Machine-learning estimates, not calculations

According to surrogate HSE06, the Na_Ti-V_Ti pair in anatase TiO2 has a neutral-state association energy of 1.21 eV.

At the estimated HSE06 level, one P atom in place of a host Si atom and an extra Li atom between lattice sites side by side in zircon (ZrSiO4) shows a binding energy for E_F pinned at the valence band's top of -0.3 eV.

According to ML-HSE06, P on the Si sublattice adjacent to the Li interstitial in c-Si has a binding energy of the complex formed via P_Si(+1) + Li_i(+1) → P_Si–Li_i(+2) of -0.55 eV.

At the estimated HSE06 level, Sc on Sn's site next to interstitial Be in rutile SnO2 shows a binding energy associated with Sc_Sn(-1) + Be_i(+2) → Sc_Sn–Be_i(+1) of 1.45 eV.